Rough figures, taken from calculations and perturbed at random

Compound  Symmetry  System  Theory  Remark  Transition level above valence band (+5/+4) [eV]
HfO2  Pca21  substitutional C on the O site and a single F atom replacing O side by side  approximate HSE06  the host may rearrange around C_O–F_O(+5); C_O–F_O(+5) may not be converged  2.06